Machine-learning estimates, not calculations

When GaAs(111)B/trigonal La2O3(01-11) is calculated with estimated r²SCAN+rVV10, the work of separation W_sep is 1 J/m^2.
When the La(001)/Mg-terminated KMgF3(001) interface is calculated with estimated r²SCAN+rVV10 (remark: this method failed a lab check: a work of adhesion's change between two substrates), the work of separation W_sep is 0.5 J/m^2.
We ran estimated r²SCAN+rVV10 on Pm(0001)/ZrSi(111) and found that its work of separation W_sep is 2.6 J/m^2.
When FeRh(110)/Sr3SiO(100) is calculated with estimated r²SCAN+rVV10 (remark: this method failed a lab check: work of separation), the work of separation W_sep is 1.5 J/m^2.
When ScGe2(010)/Bi2S3(100) is calculated with estimated r²SCAN+rVV10 (remark: this method failed a lab check: work of separation), the work of separation W_sep is 1.5 J/m^2.
We ran estimated r²SCAN+rVV10 on fcc Co(111)/AuSn4(010) and found that its work of separation W_sep is 2.6 J/m^2.
When NiAl(110)/ZnAl2O4(110) is calculated with estimated r²SCAN+rVV10 (remark: this method failed a lab check: work of separation), the work of separation W_sep is 1.5 J/m^2.
When P21/c Pt5Se4(001) on P63/mmc Nb2GaC(10-10) is calculated with estimated r²SCAN+rVV10, the work of separation W_sep is 1.7 J/m^2.
We ran estimated r²SCAN+rVV10 on LaZn(110)/La2Hf2O7(110) (remark: this method failed a lab check: work of separation) and found that its work of separation W_sep is 1.2 J/m^2.
We ran estimated r²SCAN+rVV10 on HfB2(10-11)/Hf(0001) and found that its work of separation W_sep is 4.5 J/m^2.
We ran estimated r²SCAN+rVV10 on HoTe(100)/PdCu3(110) and found that its work of separation W_sep is 2.2 J/m^2.
We ran estimated r²SCAN+rVV10 on Zr3O(0001)/Pd2Si(11-21) and found that its work of separation W_sep is 3.9 J/m^2.
We ran estimated r²SCAN+rVV10 on P21/m TaSe3(10-1) on P-3m1 Ni2In3(01-11) and found that its work of separation W_sep is 0.6 J/m^2.
When P63/mmc Tb(0001) on C2/m Ni3Sn4(20-1) is calculated with estimated r²SCAN+rVV10, the work of separation W_sep is 3.1 J/m^2.
We ran estimated r²SCAN+rVV10 on Ta(110) on Mo2B(101) (CuAl2 structure) (remark: this method has passed no lab check, and failed one on pairs that react) and found that its work of separation W_sep is 5.3 J/m^2.
We ran estimated r²SCAN+rVV10 on Ir(111)/CaAgP(10-10) (remark: this method failed a lab check: work of separation) and found that its work of separation W_sep is 3.3 J/m^2.
We ran estimated r²SCAN+rVV10 on YAg(110)/Nb5Ge3(211) and found that its work of separation W_sep is 2.6 J/m^2.
We ran estimated r²SCAN+rVV10 on Ni3C(11-23)/SnSe2(0001) (remark: this method failed a lab check: work of separation) and found that its work of separation W_sep is 1.9 J/m^2.
We ran estimated r²SCAN+rVV10 on TiSi(001)/hexagonal Co(10-10) and found that its work of separation W_sep is 3.7 J/m^2.
When P63/mmc Ti2GaC(0001) on R-3m NaScO2(0001) is calculated with estimated r²SCAN+rVV10 (remark: this method failed a lab check: work of separation), the work of separation W_sep is 0.7 J/m^2.
When HfC(100)/SiC2N4(100) is calculated with estimated r²SCAN+rVV10 (remark: this method failed a lab check: work of separation), the work of separation W_sep is 1.2 J/m^2.
We ran estimated r²SCAN+rVV10 on Rh2P(111)/TlErS2(0001) (remark: this method failed a lab check: work of separation) and found that its work of separation W_sep is 0.7 J/m^2.
We ran estimated r²SCAN+rVV10 on Cu3AsS4(010)/hexagonal Si3N4(10-10) and found that its work of separation W_sep is 1.5 J/m^2.
When NiGe(001)/MgGeAs2(110) is calculated with estimated r²SCAN+rVV10 (remark: this method failed a lab check: work of separation), the work of separation W_sep is 1.2 J/m^2.
We ran estimated r²SCAN+rVV10 on Cr2AlC(0001)/ThS2(011) (remark: this method failed a lab check: work of separation) and found that its work of separation W_sep is 2.3 J/m^2.